crystal  symmetry  system  functional  remark  result
Hf3Zr9Mo3Rh  R-3m  -  ML-r2SCAN meta-GGA  -  predicted band gap 0.0 eV
Zn5Se4O  R3m  neutral Se vacancy (V_{Se}), Se-rich  ML-r2SCAN meta-GGA  -  formation energy 3.1 eV
Cs3Sn4PF10  P-1  -  ML-r2SCAN meta-GGA  without LO-TO splitting  highest zone-center phonon frequency 573 cm⁻¹
Sc6RhAl5  Cmmm  Rh–Al antisite pair, charge: 0  ML-r2SCAN meta-GGA  -  energy to exchange two nearby atoms 0.5 eV
ZrSiSe–monolayer MoSe2 interface  -  -  ML-r2SCAN+rVV10  -  unrelaxed work of separation 0.3 J/m²
Os  Im-3m  dilute La solute  ML-r2SCAN meta-GGA  -  heat of solution from its element 3.9 eV
monolayer PbI2 on ZrC(100)  -  -  ML-r2SCAN+rVV10 with HSE06 band edges  this method failed a lab check  electron barrier -0.3 eV
a-(Y2O3)0.268(ZrO2)0.479(Al2O3)0.141(BaO)0.113  -  -  ML-r2SCAN meta-GGA  a learned potential made the glass  static dielectric constant 18
Ta32N43  P-1  -  ML-r2SCAN meta-GGA  -  shear modulus 166 GPa
alpha-aluminum  -  dilute Co dopant  ML-r2SCAN meta-GGA  -  heat of solution from its element -0.7 eV
amorphous Sc58Si42 oxide  -  -  ML-r2SCAN meta-GGA  a learned potential made the glass  formation energy -3.3 eV/atom
BaSiN2(010) (Cmce) on a CaO(100) (Fm-3m) substrate  -  -  ML-r2SCAN+rVV10 with HSE06 band edges  -  valence offset (film less substrate) 2.1 eV
Os(0001) on MgAl2O4(001) (spinel structure)  -  -  ML-r2SCAN+rVV10 with HSE06 band edges  -  electron barrier 3.7 eV
Bi2Ge2O7  Fd-3m  -  ML-r2SCAN, with HSE06's ε∞  -  static dielectric constant 49
Cd3Se2S  Cc  N interstitial defect (N_{i})  an ML model of the study of a defect (r2SCAN+rVV10, against HSE06's band edges)  further charges may be stable  defect's formation energy in mid-gap, under the growth that favours it 4.3 eV
SrPb2IF5  P4/nmm  -  ML-r2SCAN meta-GGA  -  static dielectric constant 24